Provenance: each value below was estimated by a machine-learned model emulating the named method, and none was calculated or measured. Some random noise has been added.

With the ML-HSE06 functional, the pairing energy (energy cost of separating the pair) for neutral pair from neutral constituents for B on Ge's site next to interstitial Cu in alpha-quartz GeO2 (P3121) works out to 4.64 eV.
For a system consisting of a complex of a Se-on-O substitution and H in an interstitial position in C-type Sc₂O₃, the ML-HSE06 association energy (energy released on pairing) for neutral pair from neutral constituents is about -0.1 eV.
With exchange and correlation described by ML-HSE06, the binding energy of the complex for neutral defects (energy cost of separating the pair) for the Nb–Si complex (Nb_B–Si_N) in hexagonal boron nitride is about 5.6 eV.
The ML-HSE06 data give the Eb (neutral defects, > 0 is attractive) for a Ni–Pd defect pair (Ni_Ti–Pd_Ti) in anatase (titanium(IV) oxide) as about 0.63 eV.
